a-GeTeSe (atomic ratio Ge:Te:Se = 53:3:44) by ML-r2SCAN+rVV10 (remark: a learned potential made the glass) => modulus of elasticity in tension 32.8 GPa
amorphous Zn53Sn36Ta11 oxide by ML-r2SCAN+rVV10 (remark: a learned potential made the glass) => modulus of elasticity in tension 111 GPa
Al<sub>7</sub>Y<sub>2</sub>B metallic glass by ML-DFT-r2SCAN (remark: a learned potential made the glass; the modulus is about 15% above a fully relaxed glass's) => modulus of elasticity in tension 88 GPa
a-SbTeSe (atomic ratio Sb:Te:Se = 18:23:59) by ML-r2SCAN+rVV10 (remark: a learned potential made the glass) => modulus of elasticity in tension 17.8 GPa
a-Hf<sub>20.1</sub>Al<sub>6.5</sub>La<sub>4.7</sub>Y<sub>4.7</sub>O<sub>64</sub> by ML-r2SCAN+rVV10 (remark: a learned potential made the glass) => modulus of elasticity in tension 130 GPa
a-ZrTiMgN (atomic ratio Zr:Ti:Mg:N = 63:11:9:17) by ML-DFT-r2SCAN (remark: a learned potential made the glass; the modulus is about 15% above a fully relaxed glass's) => modulus of elasticity in tension 98 GPa
a-Nb<sub>11.7</sub>W<sub>10.3</sub>La<sub>4</sub>Hf<sub>2.6</sub>O<sub>71.4</sub> by ML-r2SCAN+rVV10 (remark: a learned potential made the glass) => modulus of elasticity in tension 49.1 GPa
a-FeTe (atomic ratio Fe:Te = 35:65) by ML-r2SCAN+rVV10 (remark: a learned potential made the glass) => modulus of elasticity in tension 26.9 GPa